Please note that all values here are machine-learned estimates of the indicated method's results, not actual calculations or measurements. Some random noise has been added.

Surrogate DFT-HSE06 E_bind (positive means attraction) for neutral defects for a complex of a chlorine substitutional and the zirconium interstitial in Si: 2.5 eV.
[surrogate DFT-r2SCAN] The dopant segregation energy (positive if the dopant prefers the semiconductor interior to every interface site) for the Cd/Si(001) heterointerface hosting Zn at an interstitial site (remark: an idealized interface) is -2.1 eV.
[surrogate DFT-HSE06] The binding energy (positive if they attract) (between neutral defects) for Mn on Ge's site next to interstitial Co in zinc-blende SiGe (F-43m, an ordered alloy) is 2.0 eV.
Here the pairing energy (neutral defects, positive if bound) for interstitial Li complexed with interstitial Mo in Si is given by surrogate DFT-HSE06 as 1.1 eV.
At the surrogate r2SCAN+rVV10 level, the separation energy per unit area (after relaxation, impurity kept on the side that minimizes the energy) for a layer of In(101) on a substrate of HfO2(100) (polar orthorhombic hafnia structure) with F at a coverage of 1 ML sandwiched between them (remark: this method failed a lab check: a work of adhesion's change between two substrates) is 2.17 J/m^2.
Property: binding energy (positive if they attract) (between neutral defects); system: S(P)-O(P) in zinc-blende gallium monophosphide (F4̄3m); surrogate DFT-HSE06 value: 0.7 eV.
For a system consisting of the interface between Ti(0001) and BaO-terminated BaZrO3(001) (cubic perovskite structure) containing Cl at a dose of 8.5e14 cm^-2 (remark: not checked against measurements), the surrogate DFT-r2SCAN film-substrate work of separation (including relaxation, with the impurity remaining on the surface where it is more stable) is 0.34 J/m^2.
The entry for the Ta_i-Cl_Ge complex in Ge records the surrogate DFT-HSE06 association energy (isolated defects minus complex) for neutral defects as about 2.17 eV.
Within the surrogate DFT-HSE06 approximation, the association energy (neutral pair from neutral constituents, isolated defects minus complex) for silicon-site yttrium adjacent to silicon-site fluorine in zinc blende SiGe (F4̄3m, an ordered alloy) takes the value 2.9 eV.
In the surrogate DFT-HSE06 description of a Ti-for-B substitution adjacent to a Zr interstitial in c-BN, the binding energy (isolated defects minus complex) for neutral defects is 0.6 eV.
Our surrogate DFT-HSE06 estimate of the stepwise interstitial binding energy for the Zn interstitial bound to a cluster of three Te substituted next to a vacancy in diamond cubic silicon (remark: all defects neutral) is 2.47 eV.
With surrogate DFT-HSE06, the pair binding energy (neutral defects, positive if bound) for a defect pair of a substitutional Mo impurity and a substitutional B impurity (Mo_Ge–B_Ge) in α-Ge is about 0.4 eV.
The surrogate r2SCAN+rVV10 value of the relaxed work of adhesion for Ir(111) bonded to YTaO4(010) (M′-fergusonite structure) with Ti impurities at 2.5e14 cm⁻² in between (remark: this method failed a lab check: a work of adhesion's change between two substrates) is 1.3 J/m^2.
For the gallium–indium complex (Ga(Si)–In(Si)) in Si, the Eb (positive if bound) for neutral pair from neutral constituents expected from surrogate DFT-HSE06 is 0.4 eV.
The surrogate DFT-HSE06 functional places the defect-pair binding energy (all species neutral, positive for attraction) for Zr substituting for Mo paired with Cl occupying one S site at nearest-neighbour distance in 1L-MoS2 at about 2.3 eV.
